Learned estimates of DFT results for possibly hypothetical materials

[ML-r2SCAN+U and HSE06] Sr3CoTa2O9 (P-3m1, no. 164): static k value = 37.6
[ML-r2SCAN] CoHfF6 (100) (Fm-3m, no. 225): ionisation energy = 6.69 eV
[ML-HSE06] KCaP (P4/nmm, no. 129), Co atom occupying a Ca lattice site (remark: further charges may be stable): (1+/0) CTL above the VBM = 0.38 eV
[ML-r2SCAN+rVV10] Sc3GdTh3 (20-1) (C2/m, no. 12): surface formation energy = 1.25 J/m²
[ML-r2SCAN+rVV10] GeBi2Se4 homobilayer (remark: this method failed a lab check): work of separation = 0.302 J/m²
[ML-r2SCAN] CoSi14Ge2Os7 (110) (C2/c, no. 15): surface formation energy = 1.70 J/m²
[ML-r2SCAN with HSE06's shift] amorphous Ge31Sb16S53 (remark: a learned potential made the glass; this method failed a lab check): predicted Tauc band gap = 1.18 eV
[ML-r2SCAN+rVV10] amorphous Ni oxynitride with 30% N (remark: a learned potential made the glass): E_form = -0.62 eV atom⁻¹
[ML-r2SCAN] Cr2CoNi9 (211) (P4/mmm, no. 123): surface formation energy = 2.43 J/m²
[ML-r2SCAN+rVV10] SrI2O4 homobilayer (remark: this method failed a lab check): work of separation = 0.457 J/m²
[ML-r2SCAN+rVV10] PdW7Se16 (P6_3/mmc, no. 194): elastic shear modulus = 31.6 GPa
[ML-r2SCAN] Y2Pd3CuGa4 (P-4m2): B0 = 114 GPa
[ML-r2SCAN] BaNb2O6 (barium metaniobate) (Pmma, no. 51): elastic shear modulus = 68 GPa
[ML-r2SCAN+rVV10] AgOs2As2 (P4/nmm), (100) surface: WF = 4.77 eV
[ML-HSE06] Ba2NiTeO6 (Fm-3m, no. 225): high-frequency dielectric constant = 4.07
[ML-HSE06] glassy Si23.7Ta7.9Y1.3O63.1N4 (remark: a learned potential made the glass): predicted electronic gap counting tail states = 4.34 eV